NaKMoO4 (1-11) (No. 2) | ML-r2SCAN | ionization potential: 6.66 eV